Estimates for ideal, clean interfaces

compound  theory  remark  ideal work of separation [J/m^2]
TbMg(110) (Pm-3m) grown on PtSe2(0001) (P-3m1)  ML-r2SCAN+rVV10  -  1.99
Rh(111) on top of Al-terminated Nb2AlC(0001) (211 MAX structure)  ML-r2SCAN+rVV10  this method has passed no lab check, and failed one on pairs that react  5.19
Pd2B(101) (Pnnm) grown on Pd3B(001) (Pnma)  ML-r2SCAN+rVV10  -  2.84
P4/mmm BaNb4O6(001) on P213 RhSi(100)  ML-r2SCAN+rVV10  -  1.35
P4/mmm PdHg(101) on P42/mnm SnO2(100)  ML-r2SCAN+rVV10  this method failed a lab check: work of separation  0.78
YB6(111) (Pm-3m) grown on Ca2Al2O5(010) (Ima2)  ML-r2SCAN+rVV10  this method failed a lab check: work of separation  1.45
Immm LiC(011) on I-42m Zr3GeO8(001)  ML-r2SCAN+rVV10  -  1.05
W2C(111) (Pbcn) grown on CdUO4(010) (Cmmm)  ML-r2SCAN+rVV10  this method failed a lab check: work of separation  2.47
Hf2N2S(01-11) (P-3m1) grown on Ba2HfS4(001) (I4/mmm)  ML-r2SCAN+rVV10  -  0.56
LaZn(100) (Pm-3m) grown on Cu2ZnSnS4(100) (I-4)  ML-r2SCAN+rVV10  this method failed a lab check: work of separation  2.95
HfMo2(110) (Fd-3m) grown on PdS(110) (P42/m)  ML-r2SCAN+rVV10  this method failed a lab check: work of separation  4.05
MnBi(10-10) (P63/mmc) grown on Mg2PN3(100) (Cmc21)  ML-r2SCAN+rVV10  this method failed a lab check: work of separation  0.45